Compound; Symmetry; Case; Theory; Remark; Result
NiIr3Mo4; Im-3m; -; ML-r²SCAN; -; G 144 GPa
triclinic V₂CoPt₂; P-1, triclinic; -; ML-r²SCAN; -; G 89 GPa
β-Al₀.₇₅In₀.₅Ga₀.₇₅O₃/β-Al₀.₇₅In₀.₂₅GaO₃ heterojunction (substrate: β-Ga₂O₃(010)); -; -; an ML model of a dielectric-dependent hybrid+SOC; this method failed a lab check; conduction band offset (β-Al₀.₇₅In₀.₂₅GaO₃ relative to β-Al₀.₇₅In₀.₅Ga₀.₇₅O₃) 0.57 eV
KZnF₃(100) [Pm-3m] on ZnS(100) [F-43m]; -; -; ML-r2SCAN+rVV10 with HSE06 band edges; -; valence band offset (KZnF₃ relative to ZnS) -2.00 eV
TaS3; C2/m; (100) surface; ML-r2SCAN+rVV10; -; vacuum work function 4.87 eV
monoclinic BaGe₂CuSb (100); P2₁/m, monoclinic; -; an ML model of the study of adsorption in HSE06+D4 (starting from r2SCAN's structures); -; CO adsorption energy (HSE06+D4) -0.75 eV
cubic Ca₃Mg₃U₂O₁₂; Ia-3d, cubic; magnesium on the calcium site (Mg_{Ca}); ML-DD-RSH-CAM; further charges may be stable; (+1/0) CTL above the VBM 1.76 eV
Co(0001)/MgF₂(110) interface; -; -; ML-r2SCAN+rVV10; this method failed a lab check; work of separation 0.61 J m⁻²
cubic BaTi; Pm-3m, cubic; Ti–Ba antisite pair, charge: 0; ML-r²SCAN; -; site-exchange energy for two neighboring atoms 2.28 eV
Hf₀.₇B₀.₃O₁.₅₉N₀.₁₈/3C-SiC interface; -; -; ML-r2SCAN with hybrid band edges; "a learned potential made the glass; this method failed a lab check"; conduction band discontinuity (Hf₀.₇B₀.₃O₁.₅₉N₀.₁₈ relative to 3C-SiC) 2.36 eV
NaYO2; I-42m; -; ML-r²SCAN; -; CBM effective mass 0.48 m₀
rhombohedral SrMo₄O₈; R-3m, rhombohedral; V_{O} migration, ion charge: -2, path: the easiest; ML-r2SCAN+U on a learned potential's paths; -; migration energy ΔE_m 1.21 eV
R-3 CaSnF6(01-12) on Fm-3m Au(111), fit 3; -; -; ML-r2SCAN+rVV10; this method failed a lab check; work of separation 0.46 J m⁻²
triclinic C₁₀H₁₆Br₂N₂O₂S; P-1, triclinic; -; ML-r²SCAN; -; electronic contribution to the dielectric constant 2.77
PtTe–1L-SnSe₂ interface; -; -; ML-r2SCAN+rVV10 with HSE06 band edges; this method failed a lab check; electron Schottky barrier 0.17 eV
orthorhombic PrErO₃; Pnma, orthorhombic; -; ML-r²SCAN; -; electronic contribution to the dielectric constant from r2SCAN 4.27